| Formula | Symmetry | System | Functional | Remark | Result |
|---|---|---|---|---|---|
| amorphous Hf0.82Ga0.18O1.91 | - | - | ML-r2SCAN+rVV10 | a learned potential made the glass | density 8.85 g/cm^3 |
| BaHf0.25Ti0.75O3/La0.5Y0.5Al0.5Lu0.5O3 heterojunction, (001) orientation, at the in-plane lattice constant of Sr0.5Pb0.5SnO3 | - | - | an ML model of a dielectric-dependent hybrid + SOC | this method failed a lab check | CBO (La0.5Y0.5Al0.5Lu0.5O3 relative to BaHf0.25Ti0.75O3) 3.39 eV |
| Zn2AlAsSe2 | Imm2 | As vacancy, under the most favorable growth conditions for the defect | ML-r2SCAN+rVV10 with HSE06 band edges | further charges may be stable | formation energy with the Fermi level at midgap 2.91 eV |
| Li31GdPO8Cl15 | P4mm | - | ML-r2SCAN meta-GGA | - | electronic dielectric constant 2.96 |
| KZn2HP2O8(221) surface | Cmce | from the bulk band edges | ML-HSE06 hybrid DFT | - | valence band maximum below the vacuum level 8.23 eV |
| amorphous SiTiOxNy (Si:Ti = 88:12, O:N = 78:22) | - | - | ML-r2SCAN meta-GGA | a learned potential made the glass | energy of formation -2.44 eV per atom |
| carbon in aluminum at 650 K | - | - | ML-r2SCAN meta-GGA | - | intergranular segregation free energy -0.47 eV |
| Sc2ZrO5 | C2/c | (100) surface | ML-r2SCAN meta-GGA | - | surface energy per unit area 1.17 J/m^2 |
| TiNi12 | Pnn2 | - | ML-r2SCAN meta-GGA | - | enthalpy of formation -0.07 eV per atom |
| HfMgV3Cr3As5O24 | P1 | - | ML-r2SCAN+U | without LO-TO splitting | top zone-centre optical mode 910 cm^-1 |
| Ba3Sr3Sc2As6 | Pnma | 300 K | ML-r2SCAN+rVV10 | - | lattice thermal conductivity without isotope scattering 1.22 W/(m·K) |
| Ca3Y2Sb4 | Pc | Y vacancy, under the most favorable growth conditions for the defect | ML-r2SCAN with HSE06 band edges | further charges may be stable | formation energy with the Fermi level at midgap 1.56 eV |
| PrYSb2O8 | P4/mbm | - | ML-r2SCAN+U | - | compression modulus 166 GPa |
| amorphous Si0.45La0.36Zr0.11W0.08O1.9 | - | - | ML-r2SCAN meta-GGA | a learned potential made the glass | low-frequency dielectric constant 13.1 |
| K2Li2CuAlSe4 | C222 | - | ML-r2SCAN meta-GGA | - | ε_∞ (r2SCAN) 4.55 |
| HfTaMn4(0001) surface | P-3m1 | - | ML-r2SCAN meta-GGA | - | surface energy per unit area 2.54 J/m^2 |
| Ti10H18CoN2O8 | P21/c | - | ML-r2SCAN+rVV10 | - | compression modulus 95 GPa |
| TiGeSb3Te4Se7 | I4/mmm | - | ML-r2SCAN meta-GGA | - | ρ(300 K) 73 μΩ-cm |
| PbTiO3/LaAl0.75Y0.25O3 heterojunction, (001) orientation, at the in-plane lattice constant of YInO3 | - | - | an ML model of a dielectric-dependent hybrid + SOC | this method failed a lab check | CBO (LaAl0.75Y0.25O3 relative to PbTiO3) 2.74 eV |
| KTcH2F8 | P-1 | - | ML-HSE06 hybrid DFT | - | predicted band gap E_g 2.37 eV |
| amorphous Si0.7B0.2Sr0.1O1.8 | - | - | ML-r2SCAN meta-GGA | a learned potential made the glass | low-frequency dielectric constant 4.80 |
| Li2Al3Zn4CuAs2O12 | P-1 | - | ML-r2SCAN and HSE06 | - | static relative permittivity 8.3 |
| AgSc2Ga | Cmcm | - | ML-r2SCAN meta-GGA | - | enthalpy of formation -0.44 eV per atom |
| Bi2Te3 | C2/m | Zr on Bi's site | ML-DD-RSH-CAM | further charges may be stable | donor level (0/1+) above E_v 0.49 eV |